ML-r2SCAN+U predicts that PAs2O7 (P21) has a hole effective mass of 4.2 mₑ.
ML-r2SCANh gives LaCuSeS (P2$_{1}$/c) an ion-clamped dielectric constant of 8.3.
ML-DFT (r2SCAN) predicts that NbRu$_{3}$ (I4/mmm) has a bulk resistivity at room temperature of 19.2 μΩ cm.
ML-RPBE gives a Hf$_{2}$Ti$_{2}$N$_{3}$(31$\bar{1}$) slab (C2/m) an E$_{ads}$ of CO (RPBE) of -1.80 eV.